# Neural-network predictions for materials that may not exist (not calculations)

When an In0.125Al0.25Ga0.625As/GaAs heterostructure, (001) orientation, at the in-plane lattice constant of GaP is calculated with ML-HSE06 with spin–orbit coupling (remark: this method failed a lab check), the conduction-band offset (GaAs minus In0.125Al0.25Ga0.625As) is 0.07 eV.
When Ir(100) grown on ThRh3(100), lattice match 3 is calculated with ML-r²SCAN+rVV10 (remark: this method failed a lab check), the work of separation (WoS) is 5.80 J m-2.
When U3La3BaO10 in P3m1 is calculated with ML-r²SCAN+U, the effective mass of holes is 6.7 m₀.
We ran ML-r²SCAN+rVV10 on Cs2N3Br in P4/mbm and found that its bulk modulus B0 is 19.8 GPa.
When the (10-12) surface of BaMnO3 in P63/mmc (from the bulk band edges) is calculated with ML-r²SCAN+U, the VBM depth below vacuum is 6.07 eV.
When an oxygen vacancy in Sr2SeSO8 in P2/c is calculated with ML-DD-RSH-CAM (remark: further charges may be stable), the E(+1/0) - E_VBM is 2.84 eV.
We ran ML-r²SCAN on melt-quenched amorphous SiBON (39.5 at.% Si, 3 at.% B, 5.8 at.% O and 51.8 at.% N) (remark: a learned potential made the glass) and found that its low-frequency dielectric constant is 8.0.
We ran ML-r²SCAN on RuIr7Fe3Sr21O48 in C2 and found that its formation enthalpy is -2.23 eV atom⁻¹.
We ran ML-HSE06 on a hafnium atom occupying a scandium lattice site in In3Sc2YSe6 in C2/m (remark: further charges may be stable) and found that its E(+1/0) - E_VBM is 0.57 eV.
When the (001) surface of PtTa4W3 in Pmmm is calculated with ML-r²SCAN, the specific surface energy is 2.81 J m-2.
We ran ML-r²SCAN on Y3Sc on amorphous HfO2 (remark: a learned potential made the glass; this method failed a lab check) and found that its EWF is 3.32 eV.
We ran ML-r²SCAN on Al as a dilute alloying solute in Ru in P6_3/mmc and found that its ΔH_sol (elemental solute reference) is -0.64 eV.
When GaWRh2 in P4/mmm is calculated with ML-r²SCAN, the plasma frequency ωp is 5.83 eV.
When melt-quenched amorphous Al–Ga–Se (13 at.% Al, 7 at.% Ga and 80 at.% Se) is calculated with ML-r²SCAN (remark: a learned potential made the glass), the low-frequency dielectric constant is 9.7.
We ran ML-r²SCAN on LiMgZnPS in P3m1 and found that its G-modulus is 40.6 GPa.
When ErPtF7 in P21/c is calculated with ML-r²SCAN and HSE06, the static dielectric constant is 5.86.
When In3Ta6Ge4B2 in R-3m is calculated with ML-r²SCAN, the electrical resistivity at 300 K is 49 μΩ-cm.
When the (31-1) surface of Zr6B5 in C2/m is calculated with an ML model of the study of adsorption in HSE06 (starting from r²SCAN's structures), the energy of hydrogen adsorption with the Heyd–Scuseria–Ernzerhof (HSE06) functional is -1.34 eV.
When VOF3 in P1 is calculated with ML-HSE06, the high-frequency dielectric constant is 2.63.
We ran ML-r²SCAN on SnGa2Sc8 in C2/m and found that its formation enthalpy is -0.41 eV atom⁻¹.
When Mo as a dilute alloying solute in Hf in P6_3/mmc is calculated with ML-r²SCAN, the ΔH_sol (elemental solute reference) is 1.16 eV.
When AlFeZnO4 in Imma (300 K) is calculated with ML-r²SCAN+U, the isotopically pure κph is 22.0 W/m·K.
We ran ML-r²SCAN on ZrZn2FeSbPt in P-6m2 and found that its bulk modulus B0 is 120 GPa.
We ran ML-HSE06 on a magnesium atom occupying a copper lattice site in CdCu2SiTe4 in I-42m (remark: further charges may be stable) and found that its E(+1/0) - E_VBM is 1.30 eV.
We ran ML-r²SCAN and r²SCAN+rVV10 on Na2Se in Fm-3m and found that its static dielectric constant is 6.08.
When amorphous Sb20S5Te75 is calculated with ML-r²SCAN+D3 (remark: a learned potential made the glass), the predicted gap without tail states is 0.85 eV.
We ran ML-r²SCAN and HSE06 on FeLiO2 in C2/m and found that its high-frequency dielectric constant is 4.53.
We ran ML-HSE06 on Sr2CaB2O6 in P2/m and found that its high-frequency dielectric constant is 2.84.
When Sn2IrRu3Fe2 in Pn-3m is calculated with ML-r²SCAN, the predicted E_gap is 0.00 eV.
We ran ML-r²SCAN on TaScB4 in Immm and found that its plasma frequency ωp is 4.68 eV.
When melt-quenched amorphous Sn-doped ZnO (18 cation % Sn) is calculated with ML-r²SCAN+rVV10 (remark: a learned potential made the glass), the formation energy per atom (E_form) is -1.60 eV atom⁻¹.
When Sn2Sr2Ag2Te5 in P-3m1 is calculated with ML-r²SCAN, the r2SCAN electronic dielectric constant is 13.2.